| formula | space group | functional | result |
|---|---|---|---|
| F18Li6Pa2Ti | Amm2, no. 38 | ML-r2SCAN meta-GGA | electronic permittivity 2.6 |
| P | C2/m, no. 12 | ML-r2SCAN meta-GGA | electronic permittivity by r2SCAN 5.8 |
| InAu3O6 | P63mc | ML-HSE06, on the structure from r2SCAN | electronic permittivity in HSE06 5.3 |
| foordite (Nb2O6Sn) | - | ML-HSE06 hybrid DFT | electronic permittivity 5.8 |
| C10H17N5O5 | P21, no. 4 | ML-r2SCAN meta-GGA | electronic permittivity by r2SCAN 2.6 |
| Hf2O6Th | P21/c, no. 14 | ML-r2SCAN meta-GGA | electronic permittivity 4.5 |
| Ca3LuO6Rh | R-3c, no. 167 | ML-HSE06 hybrid DFT | electronic permittivity 4.2 |
| MgO5Zr2 | Cmcm, no. 63 | ML-HSE06 hybrid DFT | electronic permittivity 3.5 |
| Mn8Mo9W3O32 | P-3m1 | ML-r2SCAN+U and HSE06 | electronic permittivity 5.8 |
| KOsBeH7 | C2 | ML-HSE06 hybrid DFT | electronic permittivity 3.1 |
| PbS27Zn26 | F-43m, no. 216 | ML-r2SCANh | electronic permittivity 5.4 |
| La5RbTe8 | P62, no. 171 | ML-r2SCAN meta-GGA | electronic permittivity 8 |